Machine-learning estimates, not calculations

zinc-blende ZnSe in F-43m, Al_Zn-Re_Zn pair / surrogate HSE06 / defect-pair binding energy for Al_Zn(+1) + Re_Zn(0) → Al_Zn–Re_Zn(+1): 0.15 eV
zircon-type ZrSiO4, complex of substitutional In on the Si sublattice and a Cr atom at an interstitial site / ML-HSE06 / defect-pair binding energy for In_Si(-1) + Cr_i(-1) → In_Si–Cr_i(-2): 0.09 eV
diamond-cubic Ge, Bi on Ge's site next to interstitial O / ML-predicted HSE06 / binding energy (Fermi level at the conduction band's bottom): 0.01 eV
InGaZnO4 in P2/m, Te atom occupying an O site paired with a V_In vacancy, an ordered alloy / ML-HSE06 / binding energy (positive if they attract) (between neutral defects): 4.42 eV
BN in F-43m, Si on B's site next to Sn on B's site / ML-predicted HSE06 / fixed-charge binding energy for Si_B(-1) + Sn_B(-1) → Si_B–Sn_B(-2): 1.32 eV
monoclinic HfO2, N at an interstitial site adjacent to interstitial Co / ML-estimated HSE06 / binding energy (positive if they attract) (between neutral defects): 2.46 eV
Si2N2O in Cmc21, Ga_Si substitutional defect and interstitial N side by side / surrogate HSE06 / complex binding energy with E_F at the valence band's top: 1.54 eV
HfZrO4 in Pc, Cd_Zr-N_i pair, an ordered alloy / estimated HSE06 / complex binding energy with E_F at the conduction band's bottom: -0.1 eV
2H-WSe2 in P63/mmc, molybdenum replacing a tungsten atom paired with molybdenum at a tungsten site / ML-HSE06 / binding energy (positive if they attract) (between neutral defects): -0.16 eV
zinc-blende SiGe in F-43m, Be_Si-Bi_Si complex, an ordered alloy / ML-HSE06 / binding energy (Fermi level at mid-gap): 0.67 eV
α-Al2O3, substitutional N on the O site with In on the Al sublattice as its nearest neighbour / estimated HSE06 / reaction energy gain for In_Al(0) + N_O(+1) → In_Al–N_O(+1): 0.3 eV
α-quartz SiO2, O_i interstitial beside Lu on the Si site / estimated HSE06 / charge-conserving binding energy for Lu_Si(-1) + O_i(0) → Lu_Si–O_i(-1): 0.76 eV